# Learned estimates of DFT results for possibly hypothetical materials (not calculations)

| formula | symmetry | theory | reflectance (650 nm) [%] |
|---|---|---|---|
| NbIn₆ | No. 123 | ML-r²SCAN | 61.5 |
| MgGaAl | No. 1 | ML-r²SCAN | 77.0 |
| Ba₂Al₄Ga₄Co₃Ir₃ | No. 123 | ML-r²SCAN | 49.7 |
| La₄PSb₂Zn₂ | No. 12 | ML-r2SCAN+rVV10 | 38.1 |
| Sc₂Al₇ | No. 63 | ML-r²SCAN | 65.0 |
| Ba₃GaSn₆Pd₂Rh₃ | No. 15 | ML-r²SCAN | 56.4 |
| Pd2RuSi | Cmcm | ML-r²SCAN | 60.6 |
| MgNi3Al2 | P4/mmm | ML-r²SCAN | 50.1 |
| Mn₃Pd₂Au₃ | No. 189 | ML-r²SCAN | 54.6 |
| Al₂Rh₃Pt₃ | No. 47 | ML-r²SCAN | 61.9 |
| Sr₂GeIn | No. 123 | ML-r²SCAN | 61.2 |
| Mo11Sb18 | I-42d | ML-r²SCAN | 48.4 |
| HfRu7Ge2 | I4/mmm | ML-r²SCAN | 62.2 |
| Ni₂Cu₅Zn₂ | No. 8 | ML-r²SCAN | 65.9 |
| Pa₉Ta₃N₁₆ | No. 164 | ML-r²SCAN | 28.0 |
| Ca4Rh3Ga | Pm | ML-r²SCAN | 52.2 |
| Ca₂Au₆Hg | No. 164 | ML-r²SCAN | 71.6 |
| Ba₁₀Sn₃Sb₃ | No. 189 | ML-r²SCAN | 37.8 |
| Ta₂MnCoRu₄ | No. 123 | ML-r²SCAN | 55.2 |
| Sc₂NiPt₂ | No. 71 | ML-r²SCAN | 55.1 |
| Mg₁₀Ta₃Zn₂Cr₅ | No. 51 | ML-r²SCAN | 59.6 |
| Y₅PtZn₄ | No. 123 | ML-r²SCAN | 50.5 |
| MnCr₂Cu | No. 123 | ML-r²SCAN | 46.1 |
| Ca₅Ti₃MnIr₆Rh₅ | No. 71 | ML-r²SCAN | 55.6 |
| Gd₄MnAlO | No. 63 | ML-r²SCAN | 50.9 |
| La2InRh3Sb4 | P-4m2 | ML-r²SCAN | 47.4 |
| NiBr₃ | No. 123 | ML-r²SCAN | 38.1 |
| YPd₂Ge | No. 62 | ML-r²SCAN | 54.4 |
| La5Sb2NO | P4/mmm | ML-r2SCAN+rVV10 | 27.1 |
| TaNb14As | P4/mmm | ML-r²SCAN | 63.7 |
| Y₂MgCu₄Zn₃ | No. 225 | ML-r²SCAN | 79.9 |
| Ba5YPd4 | C2/m | ML-r²SCAN | 45.9 |